Estimated by a model fitted to DFT

[ML-predicted r²SCAN+rVV10] I4/mcm Ta2Ni(101)/Pm-3m ScPd3(100) interface: W_sep = 4.31 J m⁻²
[ML-predicted r²SCAN+rVV10] Pnma SRO(100)/Fm-3m diiridium phosphide (110) interface: W_sep = 2.12 J m⁻²
[ML-predicted r²SCAN+rVV10] RuAl(110) on Al2SiO5(001) (andalusite structure) (remark: this method failed a lab check: a work of adhesion's change between two substrates): W_sep = 1.19 J m⁻²
[ML-predicted r²SCAN+rVV10] Fd-3m Co3O4(100) on P42/nmc HfO2(001): W_sep = 1.82 J m⁻²
[ML-predicted r²SCAN+rVV10] P4/mmm TaRu(110) on F-43m YPtSb(100) (remark: this method failed a lab check: work of separation): W_sep = 2.58 J m⁻²
[ML-predicted r²SCAN+rVV10] Im-3m Mo(110) on P-4m2 HgCdTe2(112) [zincblende (110)] (remark: this method failed a lab check: work of separation): W_sep = 2.13 J m⁻²
[ML-predicted r²SCAN+rVV10] Pnma dicobalt silicide (101)/Fm-3m cobalt(111) interface: W_sep = 4.5 J m⁻²
[ML-predicted r²SCAN+rVV10] Pm-3m NiAl(110) on P21/m Ta2Se3(10-1): W_sep = 0.74 J m⁻²